Approximate values from a learned model for known or invented materials (not calculations)

ML-r²SCAN predicts that SrCo₂SnN (strontium cobalt tin nitride) (Cmcm, No. 63) has a volume per atom of 16.4 Å3/atom.